Machine-learning estimates, not calculations

## P63/mmc PtSn(10-10) on R-3m RbSmSe2(0001)
estimated r2SCAN+rVV10 results
remark: this method failed a lab check: work of separation
work of separation: 0.38 J/m²

## interface between Ba(110) and ilmenite-structured ZnTiO3(0001)
estimated r2SCAN+rVV10 results
remark: this method failed a lab check: a work of adhesion's change between two substrates
work of separation: 1.76 J/m²

## film of L12 NbIr3(100) on hexagonal TiB2(10-12)
estimated r2SCAN+rVV10 results
work of separation: 5.33 J/m²

## film of hexagonal LiPd(0001) on rhombohedral SbI3(0001)
estimated r2SCAN+rVV10 results
remark: this method failed a lab check: work of separation
work of separation: 1.62 J/m²

## film of cubic SrS(100) on CsCl-type TlCl(110)
estimated r2SCAN+rVV10 results
work of separation: 0.6 J/m²

## Fm-3m Co2MnSn(100) on Fm-3m HfC(100)
estimated r2SCAN+rVV10 results
work of separation: 3.46 J/m²

## I41/amd ScVO4(110) on P42/mnm MgF2(100)
estimated r2SCAN+rVV10 results
work of separation: 1.41 J/m²

## film of tetragonal Ba2ZrO4(001) on tetragonal MnO2(100)
estimated r2SCAN+rVV10 results
work of separation: 0.8 J/m²